Estimates, from a fitted model

# ML-estimated modulus of rigidity [gigapascals]; ML-estimated compression modulus [GPa]; ML-estimated Debye temperature θ_D [kelvins]
Co0.6Rh0.4, 97, 213, 430
AlCa3Sb3, 24.6, 41.2, 250
AgErTe2, 21.9, 46.3, 180
N13ScW3Zn9, 62, 148, 430
F5LiTe, 12.6, 20.2, 240
Cl9Li3NdRb3, 11.1, 20.7, 220
ErGaO3, 85, 186, 490
Ta0.2Zr0.8C0.98, 189, 239, 660
Ca0.081Mg0.069Al1.881Ga0.019Fe2.925Si3O12, 94, 178, 710
MgO3PScSr2, 59, 89, 450
O6Ta, 15.9, 24.9, 230
InNOTi3, 88, 175, 460
AlK2LiP2, 20.5, 32.3, 350
Ca3O15S3W2, 23.6, 56, 320
Fe4Sm2Te9, 22.2, 43.3, 190
Ag7Rb2S5Tl, 12.7, 37.2, 160